# Output of a DFT surrogate

crystal	space group	method	abs. cross section per particle volume (small sphere in water, 700–1350 nm) [μm²/μm³]
Pt-Y-Au compound PtY4Au	P4/mmm, No. 123	ML-DFT (r2SCAN)	6.19
Mg-Ti-Nb-Zn compound Mg28Ti2Nb8Zn9	Pma2, No. 28	ML-DFT (r2SCAN)	3.97
Y-Rh-Pd compound Y6Rh2Pd	Immm, No. 71	ML-DFT (r2SCAN)	5.43
ThMg4Fe3Rh6	C2/m	ML-DFT (r2SCAN)	4.44
Bi-Pt-Zn compound Bi5Pt2Zn4	C2/m, No. 12	ML-DFT (r2SCAN)	3.82
Y6FeIn2	P-62m	ML-DFT (r2SCAN)	6.90
Y3Cu4Ge2Si2	Immm, No. 71	ML-DFT (r2SCAN)	5.30
Sc-Ti-Ru compound Sc2TiRu2	Cmmm, No. 65	ML-DFT (r2SCAN)	4.36
Mg-Fe compound Mg3Fe	Cmmm, No. 65	ML-DFT (r2SCAN)	3.50
Sc-Ga-In compound ScGa2In3	Pmc21, No. 26	ML-DFT (r2SCAN)	2.29
Ba-Ca-Pt-In compound Ba2CaPt4In3	P-4m2, No. 115	ML-DFT (r2SCAN)	6.86
lanthanum yttrium telluride (La8Y2Te)	C2/m, No. 12	ML-DFT (r2SCAN)	4.03
Mg-Rh-Au compound Mg5RhAu4	P4/mmm, No. 123	ML-DFT (r2SCAN)	2.24
Ca13Mg2	R-3	ML-DFT (r2SCAN)	4.65
Zr-Nb-Zn-Rh compound Zr2Nb2ZnRh2	P4/mbm, No. 127	ML-DFT (r2SCAN)	3.69
Ti2Pt2Bi	P4/mbm	ML-r2SCAN+rVV10	3.62
Sc9Al6FeRu8Au4	P-1, No. 2	ML-DFT (r2SCAN)	4.73
Hf-Cr-Ni compound Hf2CrNi	P4/mmm, No. 123	ML-DFT (r2SCAN)	5.75
Nb-Cr-Mn compound Nb5Cr4Mn	P4/mmm, No. 123	ML-DFT (r2SCAN)	4.68
CaIr2	Fd-3m	ML-DFT (r2SCAN)	2.76
Co-Mn-Rh compound CoMnRh6	P4/mmm, No. 123	ML-DFT (r2SCAN)	2.07
Zr-La-Au compound ZrLa2Au3	Cmmm, No. 65	ML-DFT (r2SCAN)	6.20
Ba2Au2Sn	Fm-3m	ML-DFT (r2SCAN)	5.41
platinum palladium silicide (Pt6Pd5Si)	Immm, No. 71	ML-DFT (r2SCAN)	2.82
Mg2Ru3GaSn4	P-4m2	ML-DFT (r2SCAN)	5.34
nickel gold carbide (Ni3AuC)	Pm-3m, No. 221	ML-DFT (r2SCAN)	5.94
Zr-Cr-Mn compound Zr3CrMn2	P4/mmm, No. 123	ML-DFT (r2SCAN)	6.36
Zr-Pd-Zn compound ZrPdZn2	F-43m, No. 216	ML-DFT (r2SCAN)	4.70
Sr2MgZn4Cu4Ag	R-3m, No. 166	ML-DFT (r2SCAN)	2.83
YHf10Zr2Si3N7	Cm, No. 8	ML-DFT (r2SCAN)	5.40
AuAsTe	P-1, No. 2	ML-DFT (r2SCAN)	4.97
Cs4Si5Pd6	R3m, No. 160	ML-DFT (r2SCAN)	8.9